Estimates, from a fitted model

ML-estimated lattice constant a [nm]:
K0.56Ag0.44NbO3 (R3c): 0.6033
Ag20K3Te13 (Fm-3): 1.397
Na2O10Tb2Ti3 (I4/mmm): 0.3857
Li2Ni2O6Te (P6_3/mcm): 0.5215
LaPt0.92Sn0.08Cd (P-62m): 0.838
YSbAu (P63/mmc): 0.4518
FeLa2S4 (Fd-3m): 1.161
Ga0.6Sn0.4Pd (P213): 0.6073
Ag1.8K1.2AsO4 (P-43n): 0.6164
DyNi4Si (P6/mmm): 0.5006
Cd0.56Mg0.44CO3 (R-3c): 0.4846
AgBaFS (P4/nmm): 0.4229
CeSn2 (Fd-3m): 0.5833
Cd0.25Ca0.75Sb2O6 (P-31m): 0.5375
CaI6NaTl (P321): 0.896
NdTeClO3 (P4/nmm): 0.635
Ag0.402Ba0.125La0.437Li0.035O3Ti (Pm-3m): 0.3942
Gd2PbS4 (I-43d): 0.857
Sb3.52Au0.48 (R-3m): 0.5489
Mn2GeC (P63/mmc): 0.3181
Mg0.98Zn2Ca0.02 (P6_3/mmc): 0.6202